Calculated results with some random noise added

{"compound": "Hf0.5Zr0.5O2 in hafnia's polar orthorhombic form, with Hf and Zr in alternate (001) planes", "system": "substitutional Ga on the Hf site and W on the Hf sublattice side by side", "method": "approximate HSE06", "remark": "some electrons of Ga_Hf–W_Hf(-7) may be the host's own; Ga_Hf–W_Hf(-7) may not be converged; the host may rearrange around Ga_Hf–W_Hf(-7); some electrons of Ga_Hf(-3) may be the host's own; the host may rearrange around Ga_Hf(-3); some electrons of W_Hf(-6) may be the host's own; W_Hf(-6) may not be converged; the host may rearrange around W_Hf(-6); a level of Ga_Hf–W_Hf may be missing", "binding energy when E_F lies at the conduction band's bottom [eV]": -0.72}
{"compound": "alpha-Al2O3", "space_group": "R-3c", "system": "nearest-neighbour pair of a single Mg atom replacing Al and the C-on-O substitution", "method": "approximate HSE06", "remark": "C_O–Mg_Al(-3) has rearranged away from the named sites", "binding energy of the complex formed via C_O(-2) + Mg_Al(-1) → C_O–Mg_Al(-3) [eV]": -0.69}
{"compound": "4H-SiC", "system": "C on Si's site next to S on C's site", "method": "approximate HSE06", "remark": "C_Si–S_C can rearrange into a lower defect", "binding energy in the neutral charge state [eV]": 2.53}
{"compound": "β-Ga2O3", "system": "Fe_Ga-Si_Ga complex", "method": "approximate HSE06", "binding energy (positive if they attract) (between neutral defects) [eV]": 0.29}
{"compound": "C-type Y2O3", "system": "N_O-V_Y complex", "method": "approximate HSE06", "complex binding energy, N_O(+2) + v_Y(-1) → N_O–v_Y(+1) [eV]": 5.42}
{"compound": "monoclinic ZrO2", "system": "complex of a C atom occupying an O site and Sr in place of one Zr atom", "method": "approximate HSE06", "fixed-charge binding energy (q = 0) [eV]": 1.74}
{"compound": "zircon, ZrSiO4", "system": "Zr vacancy beside a vacant O site", "method": "approximate HSE06", "remark": "the host may rearrange around v_O–v_Zr(+3); v_O–v_Zr(+3) may not be converged; the host may rearrange around v_Zr(+1); a lower state of v_Zr(+1) may be missing", "binding energy associated with v_O(+2) + v_Zr(+1) → v_O–v_Zr(+3) [eV]": 1.52}
{"compound": "wurtzite GaN", "space_group": "P63mc", "system": "Zn replacing a Ga atom paired with a Ga vacancy", "method": "approximate HSE06", "remark": "Zn_Ga–v_Ga can rearrange into a lower defect", "stabilization energy of the pair in Zn_Ga(-1) + v_Ga(-1) → Zn_Ga–v_Ga(-2) [eV]": 0.04}